Surrogate-model predictions

VRh<sub>3</sub> (110)/Sr (10-10) by ML-predicted r2SCAN+rVV10 => work of separation (WoS) 2.87 J m⁻²
Mg (0001)/Ni<sub>3</sub>C (01-12) by ML-predicted r2SCAN+rVV10 => work of separation (WoS) 2.89 J m⁻²
TmAu (100)/LaPb<sub>3</sub> (100) by ML-predicted r2SCAN+rVV10 => work of separation (WoS) 2.34 J m⁻²
Co<sub>2</sub>MnSn (110)/CdCN<sub>2</sub> (01-12) by ML-predicted r2SCAN+rVV10 (remark: this method failed a lab check: work of separation) => work of separation (WoS) 1.04 J m⁻²
ZnSnP<sub>2</sub> (110)/perovskite CaSnO<sub>3</sub> (001) by ML-predicted r2SCAN+rVV10 => work of separation (WoS) 1.29 J m⁻²
YP (100)/Mo (100) by ML-predicted r2SCAN+rVV10 => work of separation (WoS) 2.71 J m⁻²
NdTe (100)/Ru (10-10) by ML-predicted r2SCAN+rVV10 => work of separation (WoS) 2.85 J m⁻²
P21/c Ca3WO6(010) on P-43m Cu3NbS4(110) by ML-predicted r2SCAN+rVV10 => work of separation (WoS) 1.13 J m⁻²
InSb (100)/Na<sub>2</sub>PtO<sub>2</sub> (001) by ML-predicted r2SCAN+rVV10 => work of separation (WoS) 0.65 J m⁻²
NdHg (110)/SiGe (110) by ML-predicted r2SCAN+rVV10 (remark: this method failed a lab check: work of separation) => work of separation (WoS) 2.41 J m⁻²
Rh (100)/PdGa (100) by ML-predicted r2SCAN+rVV10 => work of separation (WoS) 3.7 J m⁻²
AlSb (111)A/rhombohedral Ga<sub>2</sub>O<sub>3</sub> (0001) by ML-predicted r2SCAN+rVV10 => work of separation (WoS) 1.25 J m⁻²
tetragonal MoO<sub>2</sub> (101)/RhTe (10-10) by ML-predicted r2SCAN+rVV10 => work of separation (WoS) 0.87 J m⁻²
I4/mmm TiAl3(101) on Pnma GaO2H(100) by ML-predicted r2SCAN+rVV10 (remark: this method failed a lab check: work of separation) => work of separation (WoS) 1.67 J m⁻²
TiRu (110)/AlF<sub>3</sub> (10-14) by ML-predicted r2SCAN+rVV10 (remark: this method failed a lab check: work of separation) => work of separation (WoS) 1.08 J m⁻²
CaCrO<sub>4</sub> (100)/CaCN<sub>2</sub> (11-20) by ML-predicted r2SCAN+rVV10 => work of separation (WoS) 0.64 J m⁻²
W<sub>5</sub>Si<sub>3</sub> (110)/Hf<sub>2</sub>N<sub>2</sub>S (0001) by ML-predicted r2SCAN+rVV10 (remark: this method failed a lab check: work of separation) => work of separation (WoS) 2.33 J m⁻²
Cu<sub>3</sub>Ge (001)/NaMgF<sub>3</sub> (010) by ML-predicted r2SCAN+rVV10 (remark: this method failed a lab check: work of separation) => work of separation (WoS) 0.46 J m⁻²
Fm-3m PbS(110) on P63/mmc MoSe2(0001) by ML-predicted r2SCAN+rVV10 => work of separation (WoS) 0.41 J m⁻²
AuSn<sub>4</sub> (001)/K (111) by ML-predicted r2SCAN+rVV10 => work of separation (WoS) 1.09 J m⁻²
SrHg (100)/Nb<sub>3</sub>Te<sub>4</sub> (10-10) by ML-predicted r2SCAN+rVV10 => work of separation (WoS) 1.27 J m⁻²
ZnSnAs<sub>2</sub> (110)/AgInS<sub>2</sub> (110) by ML-predicted r2SCAN+rVV10 => work of separation (WoS) 1.32 J m⁻²
MnIr (110)/Bi<sub>2</sub>O<sub>2</sub>Te (101) by ML-predicted r2SCAN+rVV10 (remark: this method failed a lab check: work of separation) => work of separation (WoS) 1.84 J m⁻²
Cmme Pb2OClF(010) on Pm-3m SrTiO3(100) by ML-predicted r2SCAN+rVV10 => work of separation (WoS) 0.42 J m⁻²